Estimates from a network trained on simulations for materials that may not exist (not first-principles results):

When BaInNbO5 [C2/c] is calculated with ML-r2SCAN, the effective mass of holes is 3.2 mₑ.
When Ca2Al3Ag6 [Imm2, orthorhombic] is calculated with ML-r2SCAN, the bulk elastic modulus is 69 GPa.
We ran ML-r2SCAN+rVV10 on SrBeBr4(001) [P21/c, monoclinic] and found that its E_vac − E_VBM is 7.5 eV.
When NbBr4 [C2/m, monoclinic] is calculated with ML-r2SCAN and r2SCAN+rVV10, the ε(0) is 8.